Machine-learning estimates for known or invented materials (not first-principles results):

ML-r2SCAN + SOC gives K3PAs (space group Pmmn) a valence-band spin-splitting coefficient α of 0.0000 eV Å.

ML-r2SCAN meta-GGA predicts that YMg3Au (space group P21/m) has a reflectivity for light of wavelength 650 nm of 67.0 %.

ML-r2SCAN meta-GGA gives AgNb4S8 (space group P63/mmc) an rms Fermi velocity ⟨v_F²⟩^(1/2) of 2.58 ×10⁵ m/s.

ML-r2SCAN+rVV10 gives tetragonal NbAs(001)/hexagonal CaAgAs(10-10) an interfacial dipole shift of 0.49 eV.